Surrogate-model predictions for possibly hypothetical materials.

When amorphous Ca71Si29 oxide is calculated with ML-r2SCAN+rVV10 (remark: a learned potential made the glass), the formation energy is -3.2 eV/atom.